{"compound": "BaLaAgO₄", "space_group": "No. 107", "method": "ML-r2SCAN shifted to the HSE06 gap", "ordinary refractive index at 589 nm": 3.33}
{"compound": "Sr₃Mg₂Cu₂As₄", "space_group": "No. 164", "method": "ML-r2SCAN+rVV10 shifted to the HSE06 gap", "ordinary refractive index at 589 nm": 3.78}
{"compound": "MgNiO₃", "space_group": "No. 148", "method": "ML-r2SCAN+U shifted to the HSE06 gap", "ordinary refractive index at 589 nm": 2.86}
{"compound": "KGdSeS", "space_group": "R3m", "method": "ML-r2SCAN+rVV10 shifted to the HSE06 gap", "ordinary refractive index at 589 nm": 2.45}
{"compound": "Ag₂TiF₆", "space_group": "No. 136", "method": "ML-r2SCAN shifted to the HSE06 gap", "ordinary refractive index at 589 nm": 1.70}
{"compound": "NdCr₁₉O₄₈", "space_group": "No. 146", "method": "ML-r2SCAN+U shifted to the HSE06 gap", "ordinary refractive index at 589 nm": 2.30}
{"compound": "KNiF₅", "space_group": "No. 123", "method": "ML-r2SCAN shifted to the HSE06 gap", "ordinary refractive index at 589 nm": 1.70}
{"compound": "LuBi₂O₄Cl", "space_group": "No. 123", "method": "ML-r2SCAN shifted to the HSE06 gap", "ordinary refractive index at 589 nm": 2.34}
{"compound": "In₆UO₁₂", "space_group": "No. 148", "method": "ML-r2SCAN shifted to the HSE06 gap", "ordinary refractive index at 589 nm": 2.10}
{"compound": "NdUMoO₆", "space_group": "No. 163", "method": "ML-r2SCAN+U shifted to the HSE06 gap", "ordinary refractive index at 589 nm": 2.43}
{"compound": "Na2ReI6", "space_group": "R-3", "method": "ML-r2SCAN+rVV10 shifted to the HSE06 gap", "ordinary refractive index at 589 nm": 2.73}
{"compound": "RhSeCl", "space_group": "No. 156", "method": "ML-r2SCAN+rVV10 shifted to the HSE06 gap", "ordinary refractive index at 589 nm": 3.56}
{"compound": "CsRbSrH₄", "space_group": "No. 107", "method": "ML-r2SCAN shifted to the HSE06 gap", "ordinary refractive index at 589 nm": 1.72}
{"compound": "AgYS₂", "space_group": "No. 122", "method": "ML-r2SCAN shifted to the HSE06 gap", "ordinary refractive index at 589 nm": 2.46}
{"compound": "BaCaMgCdTe₄", "space_group": "No. 156", "method": "ML-r2SCAN+rVV10 shifted to the HSE06 gap", "ordinary refractive index at 589 nm": 2.78}
{"compound": "KBiCdBr₆", "space_group": "No. 149", "method": "ML-r2SCAN+rVV10 shifted to the HSE06 gap", "ordinary refractive index at 589 nm": 2.09}
{"compound": "PbCa₂CoO₅", "space_group": "No. 140", "method": "ML-r2SCAN+U shifted to the HSE06 gap", "ordinary refractive index at 589 nm": 2.50}
{"compound": "Ba₄Nd₂Sr₂O₉", "space_group": "No. 118", "method": "ML-r2SCAN shifted to the HSE06 gap", "ordinary refractive index at 589 nm": 1.95}
{"compound": "BaCaY₄O₈", "space_group": "No. 160", "method": "ML-r2SCAN shifted to the HSE06 gap", "ordinary refractive index at 589 nm": 1.90}
{"compound": "Fr2MnCl5", "space_group": "P4/mmm", "method": "ML-r2SCAN+U+rVV10 shifted to the HSE06 gap", "ordinary refractive index at 589 nm": 1.83}
{"compound": "LiMnFeF6", "space_group": "P-31c", "method": "ML-r2SCAN+U shifted to the HSE06 gap", "ordinary refractive index at 589 nm": 1.62}
{"compound": "Ca₂SnTe₃", "space_group": "No. 164", "method": "ML-r2SCAN+rVV10 shifted to the HSE06 gap", "ordinary refractive index at 589 nm": 3.75}
{"compound": "CsTl2Mn3Br9", "space_group": "R-3m", "method": "ML-r2SCAN+U+rVV10 shifted to the HSE06 gap", "ordinary refractive index at 589 nm": 2.05}
{"compound": "Yb₂TeO₆", "space_group": "No. 150", "method": "ML-r2SCAN shifted to the HSE06 gap", "ordinary refractive index at 589 nm": 1.84}